crystal  symmetry  case  theory  remark  formation energy in the 0 charge state with the Fermi level at the valence band maximum [eV]
SrZr4As6O24  R-3  O vacancy, growth conditions giving the lowest defect formation energy  ML-r2SCAN with HSE06 band edges  further charges may be stable  1.26
PtS  P42/mmc  Cl on S's site, in the growth that favours it most  ML-r2SCAN with HSE06 band edges  further charges may be stable  2.23
Ga2Ca3P4  C2/c  O-for-P substitution, growth conditions giving the lowest defect formation energy  ML-r2SCAN with HSE06 band edges  further charges may be stable  2.14
Cd2Mg2Te3Se  C2  Se vacancy, growth conditions giving the lowest defect formation energy  ML-r2SCAN+rVV10 with HSE06 band edges  further charges may be stable  1.62
La5O2NS4  C2/m  F on S's site, in the growth that favours it most  ML-r2SCAN with HSE06 band edges  further charges may be stable  0.59
Mg5BaAs4  P-3m1  La-for-Ba substitution, growth conditions giving the lowest defect formation energy  ML-r2SCAN with HSE06 band edges  further charges may be stable  0.24
dibismuth triselenide  R-3m  F-for-Se substitution, growth conditions giving the lowest defect formation energy  ML-r2SCAN+rVV10 with HSE06 band edges  further charges may be stable  0.88
ScSe2  C2/m  F-for-Se substitution, growth conditions giving the lowest defect formation energy  ML-r2SCAN+rVV10 with HSE06 band edges  further charges may be stable  1.58
AgBa2Sb  Fm-3m  Li-for-Sb substitution, growth conditions giving the lowest defect formation energy  ML-r2SCAN+rVV10 with HSE06 band edges  further charges may be stable  1.31
ordered Mg0.4Cd0.6Se  I-4m2  Mg-on-Cd antisite defect, growth conditions giving the lowest defect formation energy  ML-r2SCAN+rVV10 with HSE06 band edges  further charges may be stable  0.01
Ag2BaSiS4  I222  Ba vacancy, growth conditions giving the lowest defect formation energy  ML-r2SCAN with HSE06 band edges  further charges may be stable  0.88
HgCdBa2Te4  Pca21  Te interstitial, growth conditions giving the lowest defect formation energy  ML-r2SCAN+rVV10 with HSE06 band edges  further charges may be stable  1.03
Al2GaP3  Cc  N-for-P substitution, growth conditions giving the lowest defect formation energy  ML-r2SCAN with HSE06 band edges  further charges may be stable  1.38
BeZnMgO3  Pmn21  F-for-O substitution, growth conditions giving the lowest defect formation energy  ML-r2SCAN with HSE06 band edges  further charges may be stable  2.13
ordered Mg0.75Zn0.25O  P4/mmm  N-for-O substitution, growth conditions giving the lowest defect formation energy  ML-r2SCAN with HSE06 band edges  further charges may be stable  2.80
Al2CaSr2P4  C2/m  Sr-on-Ca antisite defect, growth conditions giving the lowest defect formation energy  ML-r2SCAN+rVV10 with HSE06 band edges  further charges may be stable  0.21
aluminium metaborate  Cmce  N-for-O substitution, growth conditions giving the lowest defect formation energy  ML-r2SCAN with HSE06 band edges  further charges may be stable  2.66
AlMg2Ge2P5  I-4  Mg-on-Ge antisite defect, growth conditions giving the lowest defect formation energy  ML-r2SCAN+rVV10 with HSE06 band edges  further charges may be stable  2.67
Sr2Mg2GeSn  P4mm  Li on Sr's site, in the growth that favours it most  ML-r2SCAN with HSE06 band edges  further charges may be stable  0.54
MgSiO3  R-3  Zn on O's site, in the growth that favours it most  ML-r2SCAN with HSE06 band edges  further charges may be stable  6.15
GaZn2CuSe4  I-42m  Br-for-Se substitution, growth conditions giving the lowest defect formation energy  ML-r2SCAN with HSE06 band edges  further charges may be stable  1.67
calcium selenogallate  Fddd  Hf-for-Ga substitution, growth conditions giving the lowest defect formation energy  ML-r2SCAN with HSE06 band edges  further charges may be stable  2.01
Cd2Si2As3P  C2  C-for-As substitution, growth conditions giving the lowest defect formation energy  ML-r2SCAN+rVV10 with HSE06 band edges  further charges may be stable  2.84
Y2Sr2O5  Ima2  Y vacancy, growth conditions giving the lowest defect formation energy  ML-r2SCAN with HSE06 band edges  further charges may be stable  4.19